Q: What does ML-r²SCAN+rVV10 with HSE06 band edges give for I4/mmm In(110) on I-4 BAsO4(100) (remark: this method failed a lab check)?
A: The n-type Schottky barrier is 0.5 eV.

Q: What does ML-r²SCAN+rVV10 with HSE06 band edges give for P6/mmm CoSn(10-10) on Pm-3m BaSnO3(110), fit 3 (remark: this method failed a lab check)?
A: The n-type Schottky barrier is -0.4 eV.

Task: estimate the ML-r²SCAN+rVV10 with HSE06 band edges result for P63/mmc Pt2B(0001) on I-42d MgSiAs2(110) (remark: this method failed a lab check).
Answer: n-type Schottky barrier 0.8 eV

Q: What does ML-r²SCAN+rVV10 with HSE06 band edges give for P63/mmc Ta2GaC(0001) on I4/mmm Sb2O2S(112) (remark: this method failed a lab check)?
A: The n-type Schottky barrier is 0.1 eV.

Q: What does ML-r²SCAN+rVV10 with HSE06 band edges give for Fd-3m LiGa(110) on P63/mmc ScAl3C3(0001) (remark: this method failed a lab check)?
A: The n-type Schottky barrier is 0.6 eV.

Q: What does ML-r²SCAN+rVV10 with HSE06 band edges give for Fm-3m ZrC(100) on R-3m NaYS2(0001) (remark: this method failed a lab check)?
A: The n-type Schottky barrier is 2.1 eV.

Task: estimate the ML-r²SCAN+rVV10 with HSE06 band edges result for Pm-3m ErMg(100) on Fm-3m Ba2MgWO6(110) (remark: this method failed a lab check; 4f levels left out).
Answer: n-type Schottky barrier 0.2 eV

Q: What does ML-r²SCAN+rVV10 with HSE06 band edges give for P42/mnm IrO2(101) on C2221 Y3TaO7(110) (remark: this method failed a lab check)?
A: The n-type Schottky barrier is 2.6 eV.

Task: estimate the ML-r²SCAN+rVV10 with HSE06 band edges result for P63/mmc AlTi4N3(0001) on Fm-3m CaS(100) (remark: this method failed a lab check).
Answer: n-type Schottky barrier 0.1 eV

Task: estimate the ML-r²SCAN+rVV10 with HSE06 band edges result for P4/mmm CoPt(101) on Pca21 HfO2(100) (remark: this method failed a lab check).
Answer: n-type Schottky barrier 2.1 eV

Task: estimate the ML-r²SCAN+rVV10 with HSE06 band edges result for P63/mmc Ti2GaN(0001) on P-3m1 Pr2O2Se(01-11) (remark: this method failed a lab check; 4f levels left out).
Answer: n-type Schottky barrier 0.4 eV

Task: estimate the ML-r²SCAN+rVV10 with HSE06 band edges result for Pm-3m ScPt(110) on Ia-3d Gd3Ga5O12(110) (remark: this method failed a lab check; 4f levels left out).
Answer: n-type Schottky barrier 1.1 eV

Q: What does ML-r²SCAN+rVV10 with HSE06 band edges give for Pm-3m SrHg(110) on Cmce LaOS(201) (remark: this method failed a lab check)?
A: The n-type Schottky barrier is 0.8 eV.

Q: What does ML-r²SCAN+rVV10 with HSE06 band edges give for Fm-3m ScAs(100) on Pa-3 CdSe2(100) (remark: this method failed a lab check)?
A: The n-type Schottky barrier is 0.9 eV.

Q: What does ML-r²SCAN+rVV10 with HSE06 band edges give for Pm-3m YAg(100) on P42/m PdS(001) (remark: this method failed a lab check)?
A: The n-type Schottky barrier is -0.2 eV.

Task: estimate the ML-r²SCAN+rVV10 with HSE06 band edges result for Fm-3m ThN(111) on Pnnm CaBr2(010) (remark: this method failed a lab check).
Answer: n-type Schottky barrier 1.7 eV

Task: estimate the ML-r²SCAN+rVV10 with HSE06 band edges result for Fm-3m Ir(100) on Ibam SiSe2(010) (remark: this method failed a lab check).
Answer: n-type Schottky barrier 1.4 eV

Q: What does ML-r²SCAN+rVV10 with HSE06 band edges give for Pnma IrSi(101) on P21/c ZrO2(11-1) (remark: this method failed a lab check)?
A: The n-type Schottky barrier is 1.5 eV.

Task: estimate the ML-r²SCAN+rVV10 with HSE06 band edges result for Fm-3m Ag(100) on Pn-3m SiC2N4(111) (remark: this method failed a lab check).
Answer: n-type Schottky barrier 3.1 eV

Q: What does ML-r²SCAN+rVV10 with HSE06 band edges give for I4/mmm Pt2Si(101) on R-3m Bi2Te3(0001) (remark: this method failed a lab check)?
A: The n-type Schottky barrier is -0.6 eV.

Task: estimate the ML-r²SCAN+rVV10 with HSE06 band edges result for P21/c Pt5Se4(001) on Pnma LaAsTe(001) (remark: this method failed a lab check).
Answer: n-type Schottky barrier 0.3 eV

Q: What does ML-r²SCAN+rVV10 with HSE06 band edges give for Pm-3m PrHg(100) on F-43m ZnS(100), fit 2 (remark: this method failed a lab check; 4f levels left out)?
A: The n-type Schottky barrier is 1.1 eV.

Task: estimate the ML-r²SCAN+rVV10 with HSE06 band edges result for Pm-3n V3Sb(100) on I-4 Cu2ZnGeTe4(001) (remark: this method failed a lab check).
Answer: n-type Schottky barrier 0.2 eV

Q: What does ML-r²SCAN+rVV10 with HSE06 band edges give for P21/c MoO2(10-1) on I4/mmm Sm2O2Te(103) (remark: this method failed a lab check; 4f levels left out)?
A: The n-type Schottky barrier is 1.4 eV.